Neural-network predictions for real and hypothetical materials

[ML-DFT (r2SCAN)] Ho6Sn2GeRh9 in I-42m (remark: 4f levels left out): estimated band gap = 0.0 eV